Properties predicted by machine learning for known or invented materials (not simulated directly):

With ML-r2SCAN, we obtain for HfZrAu [No. 123] a formation energy from the elements of -0.48 eV per atom.
Calculations on KLiTi₄ZnO₁₀ [No. 14] with ML-r2SCAN yield a hole effective mass of 8.5 mₑ.
Calculations on a-Ta₀.₆Tb₀.₄O₂.₁ on a GaN substrate with ML-r2SCAN with hybrid band edges (remark: a learned potential made the glass; this method failed a lab check; 4f levels left out) yield a ΔEc (Ta₀.₆Tb₀.₄O₂.₁ relative to GaN) of 1.58 eV.
Calculations on the Ti impurity in Pd at T = 550 K with ML-r2SCAN yield a Gibbs free energy of grain boundary segregation of -0.02 eV.
With ML-PBEsol, we obtain for GaPdRuRh [No. 123] an intrinsic resistivity at 300 K of 16.9 μΩ·cm.
With ML-HSE06+SOC, we obtain for an InₓGa₁₋ₓAs (x = 0.9375)/In₀.₂₅Al₀.₂₅Ga₀.₅As heterostructure, (001) orientation, at the in-plane lattice constant of InP (remark: this method failed a lab check) a ΔEv (In₀.₉₃₇₅Ga₀.₀₆₂₅As relative to In₀.₂₅Al₀.₂₅Ga₀.₅As) of 0.17 eV.
Calculations on a (510)-oriented In₅O₂ surface [No. 15] with ML-r2SCAN yield a γ_surf of 0.34 J/m2.
Calculations on Ta on the Si site (TaSi) in In₂MgSiSe₄ [No. 31] (at the chemical potential limit most favorable to the defect) with ML-r2SCAN with HSE06 band edges (remark: further charges may be stable) yield a formation energy with the Fermi level at midgap of 1.62 eV.
Calculations on the interchange of one Te atom and one Ca atom in CaRh₆Te₈ [No. 148] (charge: 0) with ML-r2SCAN+rVV10 yield an antisite pair formation energy (nearby sites) of 2.11 eV.
Calculations on β-Ga₂O₃ (100) with a Co overlayer with ML-r2SCAN yield an interface energy of 2.71 J/m2.
Calculations on I23 Bi₁₂GeO₂₀ (100) with a F4̄3m BP (110) overlayer with ML-r2SCAN+rVV10 (remark: this method failed a lab check) yield a separation work of 1.29 J/m2.
With ML-r2SCAN with HSE06's shift, we obtain for Ga₃₉Na₂₁S₄₀ glass (at.%) (remark: a learned potential made the glass; this method failed a lab check) a predicted band gap energy by the Tauc method of 2.05 eV.
Calculations on a (001)-oriented Ba₃GeP₃ surface [No. 14] (from the bulk band edges) with ML-HSE06 yield an ionization potential of 2.78 eV.
With ML-r2SCAN and HSE06, we obtain for RbCr3Se5 [C2/m] a static dielectric constant of 13.1.
Calculations on Si₂₃Sb₁₃Te₂₃Se₄₁ glass (at.%) with an ML model of a learned potential yield a dens. of 4.05 g/cm3.
With ML-r2SCAN+rVV10, we obtain for HgCdBe₃Se₅ [No. 9] a predicted band gap of 2.02 eV.
With ML-r2SCAN+rVV10, we obtain for SrLaO [No. 12] a K0 of 23.1 GPa.
Calculations on (La,U)Ox-inserted amorphous SiO₂/HfO₂ (inserted cations: 50% La, 50% U) with ML-r2SCAN (remark: a learned potential made the glass; this method failed a lab check; the HfO2 is largely crystalline) yield a threshold voltage shift ΔVth of -0.327 V.
Calculations on the single-layer PdS₂/IrO₂ (110) interface with ML-r2SCAN+rVV10 with HSE06 band edges (remark: this method failed a lab check) yield a Schottky barrier to the conduction band of 1.14 eV.
With ML-r2SCAN, we obtain for Na₂Li₁₄Zr₃O₁₄ [No. 71] (remark: without LO-TO splitting) a highest Γ-point phonon frequency of 750 1/cm.
Calculations on amorphous Sc51As46Y3 oxide with an ML model of a learned potential yield a dens. of 3.90 g/cm3.
Calculations on Nb on the W site (NbW) in W₃Te₂Se₄ [No. 187] with ML-r2SCAN+rVV10 with HSE06 band edges (remark: further charges may be stable) yield an ε(0/−) − Ev of 0.10 eV.
With ML-r2SCAN+rVV10, we obtain for a (001)-oriented AgIn₃P₂Se₂ surface [No. 115] (from the bulk band edges) an ionization potential of 5.30 eV.
Calculations on In₃Te₂Se₂ [No. 12] with ML-r2SCAN yield a K0 of 40.6 GPa.
With ML-HSE06, we obtain for Ni₃GeO₆ [No. 146] an ε∞ of 6.95.
Calculations on CaAl₄Rh [No. 51] with ML-r2SCAN yield a rigidity modulus of 55 GPa.
With ML-r2SCAN with HSE06 band edges, we obtain for interstitial V in CeAgVO5 [C2/c] (remark: further charges may be stable) an ε(+/0) − Ev of 2.29 eV.
With an ML model of the study of adsorption in HSE06+D4 (starting from r2SCAN+rVV10's structures), we obtain for a (112̄0)-oriented CuAl₂Cr₃Se₈ surface [No. 160] a CO adsorption energy (HSE06+D4) of -1.02 eV.
With ML-r2SCAN+rVV10, we obtain for GaNbO4 [I41md] a rigidity modulus of 101 GPa.
With ML-r2SCAN, we obtain for a dilute Ti dopant in palladium [No. 223] an E_sol relative to the pure solute element of -3.25 eV.
With ML-r2SCAN, we obtain for Rh2CrGa [Fm-3m] a predicted band gap of 0.00 eV.
Calculations on Hg₁₆Mn₁₅PtO₁₆S₁₆ [No. 1] with ML-HSE06 yield a predicted band gap of 0.44 eV.